ML-r2SCAN with hybrid band edges gives Ca0.7Ta0.3O1.45/GaN (remark: a learned potential made the glass; this method failed a lab check) an electron barrier of 1.65 eV.

ML-r2SCAN with hybrid band edges predicts that La0.6Si0.4O1.7/SiGe3 (remark: a learned potential made the glass; this method failed a lab check) has an electron barrier of 3.08 eV.